# Learned estimates of DFT results for materials that may not exist (not first-principles results)

Crystal; Symmetry; Functional; Energy at which direct absorption first reaches 1 per micrometre [eV]
H6Ge2O7; P2_1/c, no. 14; ML-r²SCAN shifted to the HSE06 gap; 6.42
Se4H12Cu3Mo2F2O10; P-1, no. 2; ML-r²SCAN+U+rVV10 shifted to the HSE06 gap; 3.34
PuBi3Rb4S8; R-3m, no. 166; ML-r²SCAN+rVV10 shifted to the HSE06 gap; 3.25
Sr5Si2P6; Pbam, no. 55; ML-r²SCAN+rVV10 shifted to the HSE06 gap; 1.39
RhLuO3; R-3, no. 148; ML-r²SCAN shifted to the HSE06 gap; 3.41
SrCl2; Pbcn; ML-r²SCAN+rVV10 shifted to the HSE06 gap; 7.09
Hf2Ag3TeBr6Cl9; P-1; ML-r²SCAN+rVV10 shifted to the HSE06 gap; 3.08
Mg3TeSe2; C2/c; ML-r²SCAN shifted to the HSE06 gap; 3.14
Sr6Bi2SbP; P21/c; ML-r²SCAN+rVV10 shifted to the HSE06 gap; 1.29
C9H17B10PO; P-1, no. 2; ML-r²SCAN+rVV10 shifted to the HSE06 gap; 4.70
AuCu2PaUBr14; P-1, no. 2; ML-r²SCAN+rVV10 shifted to the HSE06 gap; 1.78
Tc2PbBr8; C2/m, no. 12; ML-r²SCAN+rVV10 shifted to the HSE06 gap; 2.37